Estimated by a model fitted to DFT

crystal & system & functional & binding energy of the complex (positive means attraction) for (Nb_Hf–Liᵢ)²⁻ formed from Nb_Hf⁻ + Liᵢ⁻ [eV] \\
\hline
ferroelectric orthorhombic HfO₂ & Nb replacing Hf complexed with the Li interstitial & estimated HSE06 hybrid DFT & 0.72 \\